intermetallic Sc$_{3}$Pb$_{2}$ [P4/mbm], (211) slab
functional: ML-r2SCAN
surface energy σ: 1.03 J/m²